Compound, Symmetry, System, Functional, Remark, Result
MgBaB₂O₅, P2₁/c, "Li at the Mg position, optimal growth conditions for forming the defect", ML-r2SCAN with HSE06 band edges, further charges may be stable, midgap formation energy 0.05 eV
Cd2ZnTe3, Cmc21, "interstitial Te, in the growth that favours it most", ML-r2SCAN with HSE06 band edges, further charges may be stable, midgap formation energy 1.78 eV
BaSiN₂, Cmce, "La at the Ba position, optimal growth conditions for forming the defect", ML-r2SCAN with HSE06 band edges, further charges may be stable, midgap formation energy 0.07 eV
Pb2Ti3O8, C2/m, "K on Pb's site, in the growth that favours it most", ML-r2SCAN+rVV10 with HSE06 band edges, further charges may be stable, midgap formation energy -0.14 eV
ZrKRbF₆, P3̄1c, "F vacancy, optimal growth conditions for forming the defect", ML-r2SCAN with HSE06 band edges, further charges may be stable, midgap formation energy -1.41 eV
Ca₆Si₃Ge₃As₈P₄, I4̄, "Si vacancy, optimal growth conditions for forming the defect", ML-r2SCAN with HSE06 band edges, further charges may be stable, midgap formation energy 1.38 eV
In₂CdSiP₄, I4̄2m, Ni at the In position, "an ML model of the study of a defect (r2SCAN+rVV10, against HSE06's band edges)", further charges may be stable, ΔHf of the defect at EF = E_VBM + Eg/2 in its most favorable growth limit 1.74 eV
CaSnTe₂, R3m, "Ca self-interstitial, optimal growth conditions for forming the defect", ML-r2SCAN+rVV10 with HSE06 band edges, further charges may be stable, midgap formation energy 2.50 eV
MgAl2GeN4, I-42m, interstitial H, "an ML model of the study of a defect (r2SCAN, against HSE06's band edges)", further charges may be stable, ΔHf of the defect at EF = E_VBM + Eg/2 in its most favorable growth limit 1.59 eV
antifluorite Mg₂C, -, Zn interstitial, "an ML model of the study of a defect (r2SCAN, against HSE06's band edges)", further charges may be stable, ΔHf of the defect at EF = E_VBM + Eg/2 in its most favorable growth limit 3.27 eV
ordered BeTe₀.₅Se₀.₅, I4̄2d, "Cu at the Te position, optimal growth conditions for forming the defect", ML-r2SCAN with HSE06 band edges, further charges may be stable, midgap formation energy 3.15 eV
ilmenite-type TiCoO₃, -, "Co self-interstitial, optimal growth conditions for forming the defect", ML-r2SCAN with HSE06 band edges, further charges may be stable, midgap formation energy 1.27 eV
ordered Cd₀.₇₅Zn₀.₂₅Te, I4̄2m, "F at the Te position, optimal growth conditions for forming the defect", ML-r2SCAN+rVV10 with HSE06 band edges, further charges may be stable, midgap formation energy 1.51 eV
ordered Sr₀.₇₅Ca₀.₂₅O, Cmmm, "Y at the Sr position, optimal growth conditions for forming the defect", ML-r2SCAN with HSE06 band edges, further charges may be stable, midgap formation energy -1.69 eV
AlInAg₂Se₄, I4̄2m, "In vacancy, optimal growth conditions for forming the defect", ML-r2SCAN+rVV10 with HSE06 band edges, further charges may be stable, midgap formation energy 2.08 eV
CS₂O₆, P2₁/c, "C self-interstitial, optimal growth conditions for forming the defect", ML-r2SCAN with HSE06 band edges, further charges may be stable, midgap formation energy 4.09 eV
TiAl₂O₅, Pnma, Mg at the Al position, "an ML model of the study of a defect (r2SCAN, against HSE06's band edges, with one trapped carrier's self-interaction removed)", further charges may be stable, ΔHf of the defect at EF = E_VBM + Eg/2 in its most favorable growth limit 0.81 eV
Hg₂TeI₃, P2₁/c, "Hg vacancy, optimal growth conditions for forming the defect", ML-r2SCAN with HSE06 band edges, further charges may be stable, midgap formation energy 0.73 eV
KBaSrAcS4, P4nc, "K on Sr's site, in the growth that favours it most", ML-r2SCAN+rVV10 with HSE06 band edges, further charges may be stable, midgap formation energy -0.03 eV
ZnIn2O4, Imma, "Zn vacancy, in the growth that favours it most", ML-r2SCAN with HSE06 band edges, further charges may be stable, midgap formation energy 3.94 eV
InMgBaLiSe₄, P2₁/m, "K at the Ba position, optimal growth conditions for forming the defect", ML-r2SCAN+rVV10 with HSE06 band edges, further charges may be stable, midgap formation energy -0.05 eV
TiSr₂O₄, I4/mmm, Ca at the Ti position, "an ML model of the study of a defect (r2SCAN, against HSE06's band edges)", further charges may be stable, ΔHf of the defect at EF = E_VBM + Eg/2 in its most favorable growth limit 2.04 eV
Al₂SbBr₃, I4̄2d, Si at the Sb position, "an ML model of the study of a defect (r2SCAN, against HSE06's band edges, with one trapped carrier's self-interaction removed)", further charges may be stable, ΔHf of the defect at EF = E_VBM + Eg/2 in its most favorable growth limit 0.81 eV
BSbSe, Cm, "Se vacancy, in the growth that favours it most", ML-r2SCAN+rVV10 with HSE06 band edges, further charges may be stable, midgap formation energy 2.57 eV
Ga₉Sc₃Sr₄O₂₂, Pnnm, "O vacancy, optimal growth conditions for forming the defect", ML-r2SCAN with HSE06 band edges, further charges may be stable, midgap formation energy 0.40 eV
half-Heusler NiYSb, -, "Pd at the Sb position, optimal growth conditions for forming the defect", ML-r2SCAN with HSE06 band edges, further charges may be stable, midgap formation energy 2.47 eV
ScInTe3, Cmc21, interstitial Ag, "an ML model of the study of a defect (r2SCAN+rVV10, against HSE06's band edges)", further charges may be stable, ΔHf of the defect at EF = E_VBM + Eg/2 in its most favorable growth limit 0.61 eV
BaGeSi₃O₉, P6̄c2, N at the O position, "an ML model of the study of a defect (r2SCAN, against HSE06's band edges)", further charges may be stable, ΔHf of the defect at EF = E_VBM + Eg/2 in its most favorable growth limit 2.66 eV
HgCu₂SiTe₂Se₂, C2, "Cd interstitial, optimal growth conditions for forming the defect", ML-r2SCAN+rVV10 with HSE06 band edges, further charges may be stable, midgap formation energy 2.20 eV
ordered Sn₀.₅Ge₀.₅Te, Pm, As at the Te position, "an ML model of the study of a defect (r2SCAN+rVV10, against HSE06's band edges)", further charges may be stable, ΔHf of the defect at EF = E_VBM + Eg/2 in its most favorable growth limit 0.05 eV
Mg₂BaS₃, P3̄m1, "Bi at the S position, optimal growth conditions for forming the defect", ML-r2SCAN with HSE06 band edges, further charges may be stable, midgap formation energy 1.42 eV
SnGeO4, I41md, "Cl on O's site, in the growth that favours it most", ML-r2SCAN with HSE06 band edges, further charges may be stable, midgap formation energy 1.54 eV